According to ML-r2SCAN, AuPt3Ca2Si4 (P-4m2, No. 115) has a bulk modulus of elasticity of 132 GPa.

At the ML-r2SCAN level, Al5Rh4Fe (P4/mmm, No. 123) shows a bulk modulus of elasticity of 198 GPa.

At the ML-r2SCAN+rVV10 level, Ag2H5I10N3O4 (Cc, No. 9) shows a bulk modulus of elasticity of 14 GPa.

At the ML-r2SCAN level, Na2Sn2O3 (R-3m) shows a bulk modulus of elasticity of 32 GPa.

According to ML-r2SCAN, Sr2Cu2Rh (Immm) has a bulk modulus of elasticity of 53 GPa.

At the ML-r2SCAN level, Y3Al2AsIr3 (Pm) shows a bulk modulus of elasticity of 127 GPa.

According to ML-r2SCAN, Sn3Ag2Zn6Al2Yb3 (Amm2, No. 38) has a bulk modulus of elasticity of 68 GPa.

According to ML-r2SCAN, RuScCaSrO6 (Fm-3m, No. 225) has a bulk modulus of elasticity of 168 GPa.

At the ML-r2SCAN+U level, Mn2Y2Ac2LiNaO12 (C2/m, No. 12) shows a bulk modulus of elasticity of 134 GPa.

According to ML-r2SCAN, Cu2Ag2Au (I-42d, No. 122) has a bulk modulus of elasticity of 128 GPa.

At the ML-r2SCAN level, Si6CuIn (P4/mmm, No. 123) shows a bulk modulus of elasticity of 81 GPa.

At the ML-r2SCAN+rVV10 level, CsS3Se2 (P-3m1, No. 164) shows a bulk modulus of elasticity of 14 GPa.

According to ML-r2SCAN+U, Ga2Mn2O7 (Fd-3m, No. 227) has a bulk modulus of elasticity of 235 GPa.

At the ML-r2SCAN level, AgTeO3F (P21) shows a bulk modulus of elasticity of 50 GPa.

At the ML-r2SCAN level, In5AuRh4 (P4/mmm, No. 123) shows a bulk modulus of elasticity of 150 GPa.

At the ML-r2SCAN level, Ca3Y2As3Rh4Au3 (C2, No. 5) shows a bulk modulus of elasticity of 96 GPa.

At the ML-r2SCAN level, Ba4Y2Ga14NiSn2B8 (P4mm) shows a bulk modulus of elasticity of 74 GPa.

According to ML-r2SCAN, Sc6GeTb (Pm-3, No. 200) has a bulk modulus of elasticity of 60 GPa.

At the ML-r2SCAN level, Cd2TaN3 (Cmc21) shows a bulk modulus of elasticity of 133 GPa.

At the ML-r2SCAN+rVV10 level, SrMo2O11Se2 (P-1, No. 2) shows a bulk modulus of elasticity of 38 GPa.

At the ML-r2SCAN level, BeNi5 (C2/m, No. 12) shows a bulk modulus of elasticity of 213 GPa.

At the ML-r2SCAN+rVV10 level, Ra2GeSe4 (I-42m, No. 121) shows a bulk modulus of elasticity of 29 GPa.

According to ML-r2SCAN, Zn2RhCa3 (Cmmm, No. 65) has a bulk modulus of elasticity of 44 GPa.

At the ML-r2SCAN level, Y4Sb3Se (Aem2, No. 39) shows a bulk modulus of elasticity of 67 GPa.